ML-r²SCAN predicts that V(O)⁰ in Cr3O2 (Pnma, orthorhombic) (oxygen chemical potential at its upper limit) has a formation energy of 4.38 eV.
ML-SCAN gives La3Bi5O12 (C2/m) a predicted band gap of 2.71 eV.
ML-r²SCAN gives MnAuCl6 (R3m, rhombohedral) a hole mass of 3.3 m_e.
ML-r2SCAN with HSE06 band edges gives Nb(Si) in BaSiH7C8 (P1, triclinic) (growth conditions giving the lowest defect formation energy) (remark: further charges may be stable) a formation energy with Fermi level in mid gap of 2.62 eV.
ML-r²SCAN predicts that a titanium phosphide/Ga2AsSb (001) stack has an interface energy of 1.25 J/m².
ML-r2SCAN+rVV10 gives monolayer InSe on Os(10-10) a unrelaxed work of separation of 3.60 J/m².
ML-r2SCAN+rVV10 with HSE06 band edges predicts that tungsten trioxide (001) on top of cubic lanthanum aluminate (100), lattice match 3 has a valence offset (film less substrate) of -0.84 eV.
ML-r2SCAN on a learned potential's paths gives Na vacancy (V(Na)) diffusion in NaY2Mg2AsS4 (C2/m, monoclinic) (ion charge: 1, path: the easiest) a migration barrier of 1.15 eV.